Estimated by a model fitted to DFT

Au(111) on HfO2(210) (polar orthorhombic hafnia structure) by ML-estimated r2SCAN+rVV10 (remark: this method failed a lab check: a work of adhesion's change between two substrates) → interfacial work of separation 0.88 J/m^2
NbRu(101)/Ag(110) by ML-estimated r2SCAN+rVV10 → interfacial work of separation 2.55 J/m^2
ScAlN2(110) [wurtzite (10-10)]/Tl2PtCl6(110) by ML-estimated r2SCAN+rVV10 → interfacial work of separation 0.73 J/m^2
BaTe(100)/Nd2O2S(0001) by ML-estimated r2SCAN+rVV10 → interfacial work of separation 0.45 J/m^2
c-BN(110)/ZnAs(100) by ML-estimated r2SCAN+rVV10 → interfacial work of separation 0.45 J/m^2
Pt2Si(101)/VB(010) by ML-estimated r2SCAN+rVV10 → interfacial work of separation 3.83 J/m^2
TiSe2(0001)/Mg(0001) by ML-estimated r2SCAN+rVV10 → interfacial work of separation 1.01 J/m^2
bcc W(110)/Pd3Te2(010) by ML-estimated r2SCAN+rVV10 → interfacial work of separation 3.2 J/m^2
R-3c Ti2O3(11-20) on P63/mmc MnTe(10-10) by ML-estimated r2SCAN+rVV10 (remark: this method failed a lab check: work of separation) → interfacial work of separation 0.71 J/m^2
Pm-3m NiAl(110) on Fd-3m Ge(110) by ML-estimated r2SCAN+rVV10 (remark: this method failed a lab check: work of separation) → interfacial work of separation 2.12 J/m^2
TbMg(110)/Y3Ge5(001) by ML-estimated r2SCAN+rVV10 → interfacial work of separation 2.03 J/m^2
MoC(10-10)/Cu2S(101) by ML-estimated r2SCAN+rVV10 (remark: this method failed a lab check: work of separation) → interfacial work of separation 2.1 J/m^2